These notes report only estimates from a machine-learned model of what the named methods would give, not calculations or measurements. Some random noise has been added.

If you need the binding energy Eb (energy released on pairing) for neutral pair from neutral constituents for Cᵢ-Ruᵢ in cuprite (red copper oxide), surrogate HSE06 gives 2.98 eV.
For reference, the surrogate HSE06 total binding energy (fully separated minus clustered, neutral charge states throughout) for a dopant-vacancy complex of composition BSe3V in elemental silicon-I is about 8.7 eV.
The entry for Os(0001) on Nb₂O₅(110) with a sheet density of 1.1e15 fluorine atoms per cm² trapped beneath the film (remark: not checked against measurements) records the surrogate r2SCAN impurity-modified work of separation as 1.2 J m⁻².
We consider the aluminum-on-Si substitution placed at the Zr₅Pb₃ (relaxed from COD 1522609)-on-Si(100) interface (remark: an idealized interface), for which the surrogate r2SCAN segregation energy (negative when the best interface site is more stable than a site inside the semiconductor) is -0.9 eV.
